Estimates, from a fitted model

Table. ML-estimated atomic volume [Å³].
HgH6S2N2Cl2O6 | 12.45
Ga1 Ho1 O4 Sr1 | 13.44
Bi1 O3 Sm1 | 15.67
Hf2 I14 Li15 Sb3 Se9 | 27.4
La1 Pd1 Rh2 | 18.06
Cr9 Cs5 Nb2 S4 | 24.1
K1 P1 Te3 Tl1 | 34.0
HCa3IO3 | 17.43
Ga1 K1 | 34.2
Ba1 Rh2 Si2 | 20.0
Bi2 O6 Sn1 Zn2 | 14.20
Cl10 Lu1 N3 P2 S1 | 26.7
CSiIr | 12.08
Cs1 K3 O4 Sn1 | 21.3
CrC6S6 [Pnma] | 22.2
O1 Rh1 Ta1 | 12.54